Learned estimates of DFT results for known or invented materials:

Compound & Space group & System & Method & Remark & Result \\
\hline
Nb$_{0.91}$Al$_{0.09}$O$_{2.41}$ glass & - & - & ML-r²SCAN+rVV10 & a learned potential made the glass & ΔE$_{f}$ -2.86 eV atom⁻¹ \\
monolayer TiS3 on TaC(100) & - & - & ML-r²SCAN+rVV10 with HSE06 band edges & this method failed a lab check & E$_{c}$ − E$_{F}$ at the interface 0.10 eV \\
SrMg$_{2}$Sb$_{2}$(0001) (P$\bar{3}$m1) with a BaAu$_{2}$P$_{4}$(001) (Fddd) overlayer & - & - & ML-r²SCAN+rVV10 with HSE06 band edges & - & valence band step from the substrate to the film -0.30 eV \\
Pt$_{3}$RhSi$_{2}$ & Pmc2$_{1}$ & - & ML-r²SCAN & - & K$_{0}$ 229 GPa \\
(201) Mg$_{2}$Ca$_{2}$Ba surface & P4/mbm & - & ML-r²SCAN+rVV10 & - & surface energy 0.57 J/m² \\
AgErSi & P$\bar{6}$2m & - & ML-r²SCAN & - & ρ(300 K) 59 μΩ-cm \\
H$_{8}$C$_{24}$N$_{8}$O$_{9}$F$_{14}$ & C2 & - & ML-r²SCAN+rVV10 & - & CBM effective mass 9.2 m_e \\
I4/m Ga2Te5(101) on Cmce BaSiN2(010) & - & - & ML-r²SCAN+rVV10 with HSE06 band edges & - & valence band step from the substrate to the film -0.74 eV \\
crystalline Mo$_{3}$ZrC$_{4}$ on amorphous HfO$_{2}$ & - & - & ML-r²SCAN & a learned potential made the glass & unrelaxed work of separation 1.62 J/m² \\
Si$_{0.77}$Mg$_{0.23}$O$_{1.77}$ glass & - & - & ML-r²SCAN & a learned potential made the glass & formation energy E$_{f}$ -2.91 eV atom⁻¹ \\
(111) Os$_{2}$Sn$_{2}$CoZr$_{3}$Hf surface & P4/mmm & - & ML-r²SCAN & - & workfunction 4.02 eV \\
(112) Au$_{3}$Zn$_{5}$ surface & I4/mcm & - & ML-r²SCAN & - & surface energy 0.87 J/m² \\
(Sr,La)O$_{x}$-inserted amorphous SiO$_{2}$/HfO$_{2}$ (inserted cations: 75% Sr, 25% La) & - & - & ML-r²SCAN & a learned potential made the glass; this method failed a lab check; the HfO2 is largely crystalline & gate threshold voltage shift -1.059 V \\
Bi$_{2}$Nb$_{3}$Li$_{9}$O$_{15}$ & P6$_{3}$ & O self-interstitial & ML-HSE06 & further charges may be stable & (+1/0) level relative to the valence band maximum 0.82 eV \\
CuCaSb & C2/m & - & ML-r²SCAN+rVV10 & without LO-TO splitting & top zone-centre optical mode 218 1/cm \\
RuCa$_{15}$O$_{16}$ & Im$\bar{3}$m & Ca_Ru–Ru_Ca double antisite, charge: 0 & ML-r²SCAN & - & close anti-site pair energy 1.07 eV \\
(10$\bar{2}$) Bi$_{2}$Sr surface & P2$_{1}$/m & - & ML-RPBE & - & DFT (RPBE) adsorption energy for H* 0.33 eV \\
Al$_{4}$CdAs$_{4}$Se & R3m & Ga at the Al position, in the growth that favours it most & ML-r²SCAN with HSE06 band edges & further charges may be stable & formation energy with the Fermi level at midgap 0.06 eV \\
GaAs–ZnSe$_{0.875}$S$_{0.125}$ heterointerface grown on GaSb(001) & - & - & ML-HSE06+SOC & this method failed a lab check & valence band step from the second layer to the first layer 0.83 eV \\
PdLa$_{5}$Ge$_{2}$ & Pbam & - & ML-GGA-PBEsol & - & ΔH$_{f}$ -0.70 eV atom⁻¹ \\
MgLi$_{2}$Br$_{4}$ & Cmmm & Se at the Br position & ML-DD-RSH-CAM & further charges may be stable & (+1/0) level relative to the valence band maximum 2.36 eV \\
CuSbTe & P213 & (110) surface & an ML model of the study of adsorption in HSE06 (starting from r²SCAN's structures) & - & ΔE$_{ads}$(OH) at the HSE06 level 0.52 eV \\
Sr$_{9}$Ge$_{2}$Te$_{18}$Rh$_{2}$Pb$_{3}$ & P2$_{1}$ & - & ML-r²SCAN+rVV10 & - & m$_{h}$ 1.69 m_e \\
Al$_{12}$BaO$_{19}$ & P6$_{3}$mc & - & ML-r²SCAN & - & elastic shear modulus 127 GPa \\
IrCoSrO$_{6}$ & P312 & - & ML-HSE06 & - & estimated E$_{g}$ 1.11 eV \\
W$_{9}$Mn$_{3}$Hf$_{3}$N$_{14}$ & R$\bar{3}$m & - & ML-r²SCAN, from the Fermi surface & - & average plasma frequency 2.28 eV \\
Ta3Cu4 & I4/mmm & - & ML-r²SCAN & - & estimated E$_{g}$ 0.00 eV \\
AlTiLaZrO$_{x}$N$_{y}$ glass (Al:Ti:La:Zr = 62:17:18:3, O:N = 60:40) & - & - & ML-r²SCAN+rVV10 & a learned potential made the glass & ΔE$_{f}$ -2.57 eV atom⁻¹ \\
(011) ordered Ge$_{0.5}$Si$_{0.5}$Se$_{2}$ surface & Ibca & from the bulk band edges & ML-HSE06 & - & IP 6.34 eV \\
Al3Co on amorphous ZrO2 & - & - & ML-r²SCAN & a learned potential made the glass & unrelaxed work of separation 1.88 J/m² \\
crystalline Zr$_{3}$MoN$_{4}$ on amorphous HfO$_{2}$ & - & - & ML-r²SCAN & a learned potential made the glass; this method failed a lab check & WF_eff 3.48 eV \\
Ge$_{44}$Sb$_{27}$Te$_{29}$ glass & - & - & ML-r²SCAN+rVV10 & a learned potential made the glass & ΔE$_{f}$ 0.11 eV atom⁻¹ \\